ML-r²SCAN with HSE06 band edges gives LaPt₅/BAs(110) (remark: this method failed a lab check) a Schottky barrier height for electrons of 1.54 eV.
ML-r²SCAN with HSE06 band edges gives HfNi₂Ga/AlGaN₂(0001̄) (remark: this method failed a lab check) a Schottky barrier height for electrons of 2.08 eV.
ML-r²SCAN with HSE06 band edges predicts that La₅Si₃/GaN(0001̄) (remark: this method failed a lab check) has a Schottky barrier height for electrons of 0.96 eV.
ML-r²SCAN with HSE06 band edges predicts that Y2In on β-Ga2O3(100) (remark: this method failed a lab check) has a Schottky barrier height for electrons of 0.06 eV.
ML-r²SCAN with HSE06 band edges gives ZrW2 on Si(001) (remark: this method failed a lab check) a Schottky barrier height for electrons of 0.29 eV.
ML-r²SCAN with HSE06 band edges predicts that RhIn on SiGe(001) (remark: this method failed a lab check) has a Schottky barrier height for electrons of 0.78 eV.
ML-r²SCAN with HSE06 band edges predicts that ZrNi2Ga on AlGaN2(0001) (remark: this method failed a lab check) has a Schottky barrier height for electrons of 1.38 eV.
ML-r²SCAN with HSE06 band edges gives NbB₂/diamond(111) (remark: this method failed a lab check) a Schottky barrier height for electrons of 4.36 eV.